Estimated by a model fitted to DFT

cassiterite (SnO2), silicon-for-tin substitution adjacent to an yttrium-for-tin substitution (Si_Sn–Y_Sn)
functional: estimated HSE06
binding energy (positive if they attract) (Si_Sn(+1) + Y_Sn(0) → Si_Sn–Y_Sn(+1)): 0.95 eV

α-Al2O3 in R-3c, P on O's site next to interstitial H
functional: surrogate HSE06
binding energy (positive if they attract) (P_O(-1) + H_i(-1) → P_O–H_i(-2)): -0.1 eV

α-quartz SiO2 in P3_221, scandium-for-silicon substitution adjacent to the hydrogen interstitial (Sc_Si–H_i)
functional: ML-predicted HSE06
binding energy (positive if they attract) (Sc_Si(-1) + H_i(-1) → Sc_Si–H_i(-2)): -0.54 eV

bixbyite In2O3, germanium-for-indium substitution adjacent to a manganese-for-indium substitution (Ge_In–Mn_In)
functional: ML-estimated HSE06
binding energy (positive if they attract) (Ge_In(+1) + Mn_In(+1) → Ge_In–Mn_In(+2)): -0.26 eV

ferroelectric orthorhombic HfO2, niobium-for-hafnium substitution adjacent to the sodium interstitial (Nb_Hf–Na_i)
functional: estimated HSE06
binding energy (positive if they attract) (Nb_Hf(-2) + Na_i(+1) → Nb_Hf–Na_i(-1)): 0.82 eV

MgO, nitrogen-for-oxygen substitution adjacent to the lithium interstitial (N_O–Li_i)
functional: ML-HSE06
binding energy (positive if they attract) (N_O(+3) + Li_i(+1) → N_O–Li_i(+4)): -0.83 eV

C in Fd-3m, N on C's site next to Si on C's site
functional: surrogate HSE06
binding energy (positive if they attract) (Fermi level at mid-gap): 1.14 eV

GaN, yttrium-for-gallium substitution adjacent to the chlorine interstitial (Y_Ga–Cl_i)
functional: ML-predicted HSE06
binding energy (positive if they attract) (Y_Ga(0) + Cl_i(+1) → Y_Ga–Cl_i(+1)): 0.37 eV

c-BAs, arsenic on the boron site adjacent to the potassium interstitial (As_B–K_i)
functional: surrogate HSE06
binding energy (positive if they attract) (As_B(+2) + K_i(+1) → As_B–K_i(+3)): -0.94 eV

4H-SiC in P63mc, I on C's site next to interstitial F
functional: ML-HSE06
binding energy (positive if they attract) (I_C(+2) + F_i(-1) → I_C–F_i(+1)): 1.52 eV

Si, hydrogen interstitial adjacent to the vanadium interstitial
functional: ML-estimated HSE06
binding energy (positive if they attract) (between neutral defects): 2.19 eV

AlN, iron-for-aluminum substitution adjacent to an aluminum-site vacancy (Fe_Al–V_Al)
functional: estimated HSE06
binding energy (positive if they attract) (Fermi level at mid-gap): 0.4 eV

beta-Si3N4 in P63/m, Cd on Si's site next to a vacancy of N
functional: surrogate HSE06
binding energy (positive if they attract) (Cd_Si(-1) + v_N(+3) → Cd_Si–v_N(+2)): 3.49 eV

GaAs, fluorine-for-arsenic substitution adjacent to a magnesium-for-gallium substitution (F_As–Mg_Ga)
functional: estimated HSE06
binding energy (positive if they attract) (F_As(+1) + Mg_Ga(-1) → F_As–Mg_Ga(0)): 1.35 eV

ordered Hf0.5Zr0.5O2 in Pc, sulfur-for-oxygen substitution adjacent to the beryllium interstitial (S_O–Be_i), ordered alloy phase
functional: surrogate HSE06
binding energy (positive if they attract) (S_O(0) + Be_i(0) → S_O–Be_i(0)): 0.48 eV

zircon (ZrSiO4), tin-for-zirconium substitution adjacent to the beryllium interstitial (Sn_Zr–Be_i)
functional: surrogate HSE06
binding energy (positive if they attract) (between neutral defects): 2.3 eV

ZnTe, iron-for-zinc substitution adjacent to an yttrium-for-zinc substitution (Fe_Zn–Y_Zn)
functional: ML-predicted HSE06
binding energy (positive if they attract) (Fe_Zn(0) + Y_Zn(-1) → Fe_Zn–Y_Zn(-1)): 0.16 eV

β-Ga2O3 in C2/m, Si on Ga's site next to interstitial Li
functional: ML-estimated HSE06
binding energy (positive if they attract) (Si_Ga(+1) + Li_i(+1) → Si_Ga–Li_i(+2)): -0.36 eV

CuAu-I ordered In0.5Ga0.5As in P-4m2, lanthanum-for-indium substitution adjacent to a scandium-for-gallium substitution (La_In–Sc_Ga), ordered alloy phase
functional: ML-HSE06
binding energy (positive if they attract) (Fermi level at the conduction band's bottom): -0.04 eV

alpha-SnO in P4/nmm, Ba on Sn's site next to a vacancy of O
functional: estimated HSE06
binding energy (positive if they attract) (between neutral defects): 0.06 eV

2H-MoS2, rhenium-for-molybdenum substitution adjacent to an antimony-for-molybdenum substitution (Re_Mo–Sb_Mo)
functional: estimated HSE06
binding energy (positive if they attract) (Re_Mo(+1) + Sb_Mo(-1) → Re_Mo–Sb_Mo(0)): 0.36 eV

ZnSe, gallium-for-zinc substitution adjacent to the iron interstitial (Ga_Zn–Fe_i)
functional: surrogate HSE06
binding energy (positive if they attract) (between neutral defects): 0.22 eV

InGaZnO4 in P2/m, arsenic-for-gallium substitution adjacent to a titanium-for-zinc substitution (As_Ga–Ti_Zn), ordered alloy phase
functional: ML-HSE06
binding energy (positive if they attract) (As_Ga(0) + Ti_Zn(+2) → As_Ga–Ti_Zn(+2)): 0.2 eV

CdTe, germanium-for-cadmium substitution adjacent to a silicon-for-cadmium substitution (Ge_Cd–Si_Cd)
functional: ML-predicted HSE06
binding energy (positive if they attract) (Ge_Cd(0) + Si_Cd(+2) → Ge_Cd–Si_Cd(+2)): 0.29 eV